Estimates for ideal, clean interfaces

crystal, functional, remark, result
I-42d CaGeN2(001) on Pm-3m KZnF3(100), estimated r2SCAN+rVV10, -, work of separation per unit area 1.88 J/m^2
Pm3̄m ZrRu (110) deposited on Pn3̄m SiC₂N₄ (111), estimated r2SCAN+rVV10, this method failed a lab check: work of separation, work of separation per unit area 1.98 J/m^2
P3̄m1 SnS₂ (0001) deposited on P6₃/mmc WS₂ (0001), estimated r2SCAN+rVV10, -, work of separation per unit area 0.27 J/m^2
I4/mcm CuAl₂ (101) deposited on Pnma LaScO₃ (100), estimated r2SCAN+rVV10, this method failed a lab check: work of separation, work of separation per unit area 1.44 J/m^2
Fm-3m Co2MnGa(110) on Pm-3m LaMg(111), estimated r2SCAN+rVV10, -, work of separation per unit area 2.59 J/m^2
R3̄m MoB₂ (011̄2) deposited on Fm3̄m Th (111), estimated r2SCAN+rVV10, -, work of separation per unit area 3.58 J/m^2
Pm3̄m CoGa (110) deposited on P6₃/mmc MnBi (101̄0), estimated r2SCAN+rVV10, -, work of separation per unit area 1.67 J/m^2
R3̄m Y₂C (101̄4) deposited on Pnma SrRuO₃ (010), estimated r2SCAN+rVV10, -, work of separation per unit area 4.04 J/m^2
I4̄2m Cu₂CdSnTe₄ (001) deposited on P6₃mc BeO (101̄0), estimated r2SCAN+rVV10, -, work of separation per unit area 0.45 J/m^2
C2/m CuAl (001) deposited on Fm3̄m Mg₂Sn (110), estimated r2SCAN+rVV10, this method failed a lab check: work of separation, work of separation per unit area 1.76 J/m^2
Fm3̄m DyH₂ (111) deposited on Cmcm NbB (010), estimated r2SCAN+rVV10, -, work of separation per unit area 2.65 J/m^2
Pm3̄m CoAl (110) deposited on P6₃/mmc Hf (101̄0), estimated r2SCAN+rVV10, -, work of separation per unit area 4.04 J/m^2
R3̄m Ti₅Al₂C₃ (0001) deposited on I4/mmm TiGa₃ (112), estimated r2SCAN+rVV10, -, work of separation per unit area 3.76 J/m^2
Fm3̄m PrH₂ (110) deposited on Pm3̄m ThTe (111), estimated r2SCAN+rVV10, -, work of separation per unit area 1.48 J/m^2
Pnma Cr3C2(100) on Fm-3m Rb2Se(110), estimated r2SCAN+rVV10, this method failed a lab check: work of separation, work of separation per unit area 1.28 J/m^2
Fd3̄m Bi₂Ru₂O₇ (111) deposited on Fm3̄m Pt (111), estimated r2SCAN+rVV10, -, work of separation per unit area 2.09 J/m^2
I4/mmm In(110) on R-3m RbDyO2(10-11), estimated r2SCAN+rVV10, this method failed a lab check: work of separation, work of separation per unit area 0.8 J/m^2
P4/nmm ZrSiSe (001) deposited on P6₃/mmc YCuO₂ (101̄0), estimated r2SCAN+rVV10, this method failed a lab check: work of separation, work of separation per unit area 0.89 J/m^2
B-terminated MgB₂ (101̄4) (aluminium diboride type)/CuPd (110) interface, estimated r2SCAN+rVV10, "this method has passed no lab check, and failed one on pairs that react", interface separation energy 2.94 J/m^2
P6₃/mmc Cd (101̄1) deposited on F4̄3m NbFeSb (110), estimated r2SCAN+rVV10, this method failed a lab check: work of separation, work of separation per unit area 1.92 J/m^2
P4/mmm TaRu (110) deposited on F4̄3m CdTe (100), estimated r2SCAN+rVV10, this method failed a lab check: work of separation, work of separation per unit area 2.05 J/m^2
W₂C (101) (ζ-Fe2N type)/Ba (110) interface, estimated r2SCAN+rVV10, "this method has passed no lab check, and failed one on pairs that react", interface separation energy 2.19 J/m^2
P6₃/m Nb₃Se₄ (101̄0) deposited on Pm3̄m Ni₃Ge (110), estimated r2SCAN+rVV10, -, work of separation per unit area 2.21 J/m^2
Fdd2 Y₃Ge₅ (010) deposited on Cmcm InVO₄ (010), estimated r2SCAN+rVV10, this method failed a lab check: work of separation, work of separation per unit area 2.29 J/m^2